Estimated by a model fitted to DFT

diamond (C), B–F defect pair (B_C–F_C) / ML-predicted HSE06 / binding energy (positive if they attract) (B_C(-1) + F_C(0) → B_C–F_C(-1)) 1.95 eV
wurtzite ZnO, Ta–Zn defect pair (Ta_Zn–Zn_i) / surrogate HSE06 / binding energy (positive if they attract) (Ta_Zn(+2) + Zn_i(+2) → Ta_Zn–Zn_i(+4)) -1.67 eV
hexagonal GaN, Br–Zn defect pair (Br_N–Zn_Ga) / surrogate HSE06 / binding energy (positive if they attract) (Fermi level at the conduction band's bottom) 0.99 eV
rutile SnO2, diffusion of Sn-site Fe via Sn vacancies, q=0 / estimated HSE06 / migration barrier 3.52 eV
monoclinic ZrO2, Hf–Li defect pair (Hf_Zr–Li_i) / surrogate HSE06 (remark: shallow levels aren't counted) / transition level below conduction band (+1/-1) 0.15 eV
rutile TiO2 (space group No. 136), C–Mg defect pair (C_Ti–Mg_Ti) / surrogate HSE06 / binding energy (positive if they attract) (C_Ti(-2) + Mg_Ti(-2) → C_Ti–Mg_Ti(-4)) 0.06 eV
alpha-Al2O3 (space group No. 167), F–O defect pair (F_O–O_i) / estimated HSE06 (remark: shallow levels aren't counted) / transition level above valence band (+1/-1) 3.33 eV
zinc-blende ZnS, Ga–O defect pair (Ga_Zn–O_i) / ML-HSE06 / binding energy (positive if they attract) (Fermi level at mid-gap) 0.69 eV